## amorphous Hf49W31Pb20 oxide
ML-r2SCAN+rVV10 results
remark: a learned potential made the glass
formation energy: -2.83 eV per atom

## BeGa₂Te₄ (I-4)
ML-r2SCAN and r2SCAN+rVV10 results
optical permittivity ε_opt: 9.0

## SrSc₂S₄ (R-3)
ML-HSE06 hybrid DFT results
predicted E_g: 2.81 eV

## CaGeO₃ (Pnma), lanthanum-for-calcium substitution
ML-HSE06 hybrid DFT results
remark: further charges may be stable
E(+/0) - E_VBM: 3.94 eV